Predictions of a model fitted to DFT (not simulated directly):

We ran ML-r2SCAN+U on NiTeO3 in Pnma and found that its hole mass is 2.2 m_e.

When tetragonal (CO₂)(SO₂F₂) in P4̄2₁m, no. 113 is calculated with ML-r2SCAN+rVV10, the hole mass is 11 m_e.